Rough figures, taken from calculations and perturbed at random

| compound | symmetry | system | functional | remark | result |
|---|---|---|---|---|---|
| sapphire (Al2O3) | - | complex of Hf on the Al site and an extra, interstitial O atom | approximate HSE06 | - | neutral complex dissociation energy 3.57 eV |
| monoclinic ZrO2 | - | C replacing an O atom next to substitutional Ca on the Zr sublattice | approximate HSE06 | the host may rearrange around Ca_Zr(0) | binding energy (positive if they attract) (between neutral defects) 5.07 eV |
| 3C-SiC | - | B substituting for C next to an extra, interstitial H atom | approximate HSE06 | - | pair binding energy at total charge 0 1.59 eV |
| bixbyite Y2O3 | - | F on the O site beside Al in place of one Y atom | approximate HSE06 | - | fixed-charge binding energy for Al_Y(+1) + F_O(+1) → Al_Y–F_O(+2) 0.23 eV |
| HfO2 | Pca21 | Ni migration by the interstitial mechanism, polar orthorhombic, charge 0 | approximate HSE06 | - | migration energy (along [0 0 1]) 1.21 eV |
| TiO2 | - | Hf on Ti moving with a neighbouring V_Ti in the -4 charge state, rutile | approximate HSE06 | - | migration barrier (along [0 0 1]) 2.53 eV |
| silicon | - | substitutional B on the Si sublattice paired with a Pt atom occupying a Si site | approximate HSE06 | - | transition level above valence band (0/-1) 0.77 eV |
| rutile SnO2 | - | Ga-on-Sn substitution paired with Ta occupying one Sn site at nearest-neighbour distance | approximate HSE06 | - | charge-neutral pair binding energy 2.94 eV |
| WSe2 | P63/mmc | migration of interstitial gold, bulk 2H, charge +1 | approximate HSE06 | r2SCAN's barrier changed by -0.12 eV from the smaller supercell to the larger, so it may not be converged in the cell's size | activation energy for migration (within the (0 0 1) plane) 0.18 eV |
| wurtzite AlN | - | Ge substituting for Al and one Be atom in place of a host Al atom on neighbouring sites | approximate HSE06 | - | energy lowering upon pairing, Be_Al(-1) + Ge_Al(+1) → Be_Al–Ge_Al(0) 0.37 eV |
| wurtzite GaN | P63mc | vacancy left by a missing Ga atom paired with Mn occupying one Ga site at nearest-neighbour distance | approximate HSE06 | - | thermodynamic charge transition level (0/-1) from the valence band 1.71 eV |
| h-BN | P63/mmc | substitutional B on the N sublattice paired with Mg replacing a B atom | approximate HSE06 | B_N–Mg_B(-3) has rearranged away from the named sites; B_N–Mg_B(-3) may not be converged | binding energy (positive if they attract) (B_N(-2) + Mg_B(-1) → B_N–Mg_B(-3)) 0.36 eV |
| α-quartz GeO2 | P3121 | interstitial H atom in the first coordination shell of Hf at a site normally held by Ge | approximate HSE06 | - | neutral binding energy 0.11 eV |
| InGaZnO4 | P2/m | complex of N substituting for O and Sn substituting for Ga, an ordered alloy | approximate HSE06 | - | location of ε(+1/0) above the valence band edge 1.19 eV |
| HfZrO4 | Pc | aluminum substituting for hafnium next to a titanium atom occupying a hafnium site, an ordered alloy | approximate HSE06 | Al_Hf–Ti_Hf can rearrange into a lower defect | pair binding energy at total charge -1 -0.17 eV |
| rhombohedral LaAlO3 | R-3c | missing lanthanum atom next to a V_O vacancy | approximate HSE06 | - | transition level below conduction band (0/-1) 4.86 eV |
| zinc-blende GaAs | - | nearest-neighbor pair of Si on the Ga site and an In atom occupying a Ga site | approximate HSE06 | - | binding energy with the Fermi level at the conduction band's bottom -0.24 eV |
| alpha-quartz SiO2 | P3221 | nearest-neighbor pair of C at a Si site and an Al atom occupying a Si site | approximate HSE06 | - | reaction energy gain for Al_Si(0) + C_Si(0) → Al_Si–C_Si(0) 0.96 eV |
| SrTiO3 | I4/mcm | Au migration by the interstitial mechanism, tetragonal, charge +3 | approximate r2SCAN | r2SCAN's barrier changed by -0.31 eV from the smaller supercell to the larger, so it may not be converged in the cell's size | migration energy (in all three dimensions) 3.61 eV |
| monoclinic Ga2O3 | - | C-on-O substitution in the first coordination shell of the Zn-on-Ga substitution | approximate HSE06 | - | 0/-1 thermodynamic level (from VBM) 3.27 eV |
| sinoite (Si2N2O) | - | substitutional Al on the Si site as a nearest neighbour of F on the O sublattice | approximate HSE06 | - | equilibrium binding energy at the conduction band's bottom -0.45 eV |
| rock-salt MgO | - | F occupying one O site adjacent to B on the Mg sublattice | approximate HSE06 | B_Mg–F_O can rearrange into a lower defect; some electrons of B_Mg(-2) may be the host's own | binding energy with the Fermi level at the conduction band's bottom 1.86 eV |
| 3C-GaP | - | complex of a Cd atom occupying a Ga site and O on the P site | approximate HSE06 | - | binding energy (positive if they attract) (between neutral defects) 2.83 eV |
| AlAs | F-43m | H migration by the interstitial mechanism, zinc-blende, charge -1 | approximate HSE06 | - | migration barrier (in all three dimensions) 1.16 eV |
| hexagonal La2O3 | - | Sr in place of one La atom beside a Hf atom occupying a La site | approximate HSE06 | - | association energy for Hf_La(+1) + Sr_La(0) → Hf_La–Sr_La(+1) 0.32 eV |
| cubic In2O3 | - | complex of substitutional C on the O sublattice and Mg in place of one In atom | approximate HSE06 | C_O–Mg_In(+5) may not be converged; C_O–Mg_In(+3) has rearranged away from the named sites | transition level above valence band (+5/+3) 1.96 eV |
| SiGe | F-43m | migration of interstitial P, ordered zinc-blende, charge -1 | approximate r2SCAN | - | long-range migration barrier (in all three dimensions) 0.21 eV |
| hafnon (HfSiO4) | - | Ti_Hf-V_O pair | approximate HSE06 | - | thermodynamic charge transition level (+2/+1) from the valence band 2.86 eV |
| beta-Si3N4 | - | H interstitial next to B on the Si sublattice | approximate HSE06 | - | equilibrium binding energy at mid-gap 1.21 eV |
| BeO | P63mc | Co atom at an interstitial site carrying total charge +1, wurtzite, unpaired electrons: 2 | approximate r2SCAN | - | migration barrier (within the (0 0 1) plane) 0.74 eV |